# Surrogate-model predictions for known or invented materials (not calculations)

crystal & functional & remark & electron barrier [eV] \\
\hline
Au (110)–ML MoSSe (Se side down) interface & ML-r2SCAN+rVV10 with HSE06 band edges & this method failed a lab check & 0.74 \\
Cd (0001)–ML PtS2 interface & ML-r2SCAN+rVV10 with HSE06 band edges & this method failed a lab check & 0.62 \\
Pd (111)–ML PbI2 interface & ML-r2SCAN+rVV10 with HSE06 band edges & this method failed a lab check & 0.66 \\
Td-WTe2–ML Bi2Te3 interface & ML-r2SCAN+rVV10 with HSE06 band edges & this method failed a lab check & -0.25 \\
monolayer SnSe on WSi2(110) & ML-r2SCAN+rVV10 with HSE06 band edges & this method failed a lab check & 0.58 \\
monolayer phosphorene on CoSi2(111) & ML-r2SCAN+rVV10 with HSE06 band edges & this method failed a lab check & 0.56 \\
Td-WTe2–ML MoSi2N4 interface & ML-r2SCAN+rVV10 with HSE06 band edges & this method failed a lab check & 0.95 \\
NiAl (110)–ML GaTe interface & ML-r2SCAN+rVV10 with HSE06 band edges & this method failed a lab check & 0.57 \\
Fe (100)–ML α-In2Se3 (tetrahedral In down) interface & ML-r2SCAN+rVV10 with HSE06 band edges & this method failed a lab check & 0.38 \\
Pt (111)–ML PdS2 interface & ML-r2SCAN+rVV10 with HSE06 band edges & this method failed a lab check & 0.79 \\
Au (100)–ML Bi2Se3 interface & ML-r2SCAN+rVV10 with HSE06 band edges & this method failed a lab check & -0.71 \\
Al (100)–ML ZrSe3 interface & ML-r2SCAN+rVV10 with HSE06 band edges & this method failed a lab check & 0.28 \\